Properties predicted by machine learning for possibly hypothetical materials:

* AlIr₄Ti₃ [P4/mmm, no. 123]: ML-DFT-r2SCAN interband ε2 (5 eV) 13.2
* Ca₂Mn₃Ni₆Sn₄Ta₂ [Imm2, no. 44]: ML-DFT-r2SCAN interband ε2 (5 eV) 7.86